## amorphous 67ZnO–14SrO–13SiO₂–6TiO₂ (mol%)
ML-r2SCAN+rVV10 results
remark: a learned potential made the glass
Young's modulus: 80 GPa

## amorphous Fe₇₆Sc₅Ga₁₃B₆ alloy
ML-r²SCAN results
remark: a learned potential made the glass; the modulus is about 15% above a fully relaxed glass's
Young's modulus: 126 GPa

## amorphous Al59Si41 oxynitride with 7% N
ML-r2SCAN+rVV10 results
remark: a learned potential made the glass
Young's modulus: 120 GPa

## amorphous 83Nb₂O₅–17Ta₂O₅ (mol%)
ML-r2SCAN+rVV10 results
remark: a learned potential made the glass
Young's modulus: 68 GPa

## amorphous P78Al12Si10
ML-r²SCAN results
remark: a learned potential made the glass; the modulus is about 15% above a fully relaxed glass's
Young's modulus: 61 GPa

## a-Ti₆Se₉₄
ML-r2SCAN+rVV10 results
remark: a learned potential made the glass
Young's modulus: 13 GPa

## amorphous Zr₉₃C₇ alloy (mass density 2.229 g cm⁻³)
ML-r2SCAN+rVV10 results
remark: a learned potential made the glass
Young's modulus: 75 GPa

## amorphous Ti62Ta26Al12 oxide
ML-r2SCAN+rVV10 results
remark: a learned potential made the glass
Young's modulus: 113 GPa